Machine-learning estimates, not calculations

Crystal  Space group  System  Method  Result
HfO2  Pca21  1NN complex of Lu on the Hf sublattice with an interstitial Be atom  estimated HSE06  reaction energy gain for Lu_Hf(-1) + Be_i(0) → Lu_Hf–Be_i(-1) 0.18 eV
3C-SiC  -  nearest-neighbor pair of an extra, interstitial cobalt atom and substitutional sulfur on the carbon sublattice  surrogate HSE06  binding energy (positive if they attract) (S_C(+2) + Co_i(+1) + e⁻ → S_C–Co_i(+2)) -0.86 eV
theta-Al2O3  C2/m  Na_Al-Cu_i complex  ML-predicted HSE06  pair binding energy for a Fermi level at mid-gap 1.63 eV
wurtzite GaN  -  Ni on Ga's site next to interstitial Be  ML-predicted HSE06  E_B (neutral) 3.77 eV